Surrogate-model predictions

ferroelectric orthorhombic HfO₂, (S_O–Cu_Hf) defect complex
functional: estimated HSE06
E_bind ((Cu_Hf–S_O)¹⁻ from Cu_Hf¹⁻ + S_O⁰, > 0 is attractive): 2.75 eV

monoclinic InGaZnO₄ (P2/m), (Sn_In–Ge_Zn) defect complex, chemically ordered alloy
functional: ML-HSE06
E_bind (E_F at midgap, > 0 is attractive): -0.66 eV